Estimates, from a fitted model

For Dy₆Co₂Ga, the room-temperature ML-estimated melting point is 988 K. As discussed, the ML-estimated melting point of Na₂CdGeS₄ is 1107 kelvins. Actually the ML-estimated melting point of Ta₃Sn₄ is 1711 K. As a reference point, Y3AlPd5 has an ML-estimated melting point of 1529 kelvin.